Neural-network predictions

With ML-r2SCAN meta-GGA, we obtain for Pd5Cr4Mn (Pmm2) a stiffness coefficient c13 of 100 GPa.